Machine-learning estimates, not calculations

compound	theory	remark	result
I4/mcm Ta2Ni(211) on a P212121 GeF2(011) substrate	ML-r2SCAN+rVV10	this method failed a lab check: work of separation	work of separation (WoS) 2.8 J/m^2
Pnma Sr2Si(001) on a Cmcm BaCu4S3(010) substrate	ML-r2SCAN+rVV10	-	work of separation (WoS) 1 J/m^2
Ce(111) bonded to Ga2O3(11−20) (corundum type)	ML-r2SCAN+rVV10	this method failed a lab check: a work of adhesion's change between two substrates	interfacial cleavage energy 2.8 J/m^2
Na(110) bonded to Al-terminated 312 MAX-structured Ti3AlC2(0001)	ML-r2SCAN+rVV10	this method has passed no lab check, and failed one on pairs that react	interfacial cleavage energy 1 J/m^2
Fm-3m GeTe(100) on an I4mm Pb2ZrTiO6(110) [perovskite (100)] substrate	ML-r2SCAN+rVV10	-	work of separation (WoS) 0.7 J/m^2
Fm-3m Th(111) on a F-43m ZnTe(110) substrate	ML-r2SCAN+rVV10	this method failed a lab check: work of separation	work of separation (WoS) 1.5 J/m^2
I4/mcm Fe2B(001) on an I4/mmm SrO2(001) substrate	ML-r2SCAN+rVV10	this method failed a lab check: work of separation	work of separation (WoS) 4.3 J/m^2
Pnnm Zr2Se(110) on a P63/m Ti3Se4(10-10) substrate	ML-r2SCAN+rVV10	-	work of separation (WoS) 2.2 J/m^2
Na(110) bonded to rock salt-structured NbN(001)	ML-r2SCAN+rVV10	this method has passed no lab check, and failed one on pairs that react	interfacial cleavage energy 0.8 J/m^2
P42/mnm CrO2(101) on a Fm-3m Co(100) substrate	ML-r2SCAN+rVV10	-	work of separation (WoS) 2.7 J/m^2
Im-3m Mo(110) on a P21/c Pb2O3(10-1) substrate	ML-r2SCAN+rVV10	this method failed a lab check: work of separation	work of separation (WoS) 4 J/m^2
P2/c ScNbO4(010) on Pmc21 AlGaN2(010) [wurtzite (10-10)]	ML-r2SCAN+rVV10	-	work of separation (WoS) 1.9 J/m^2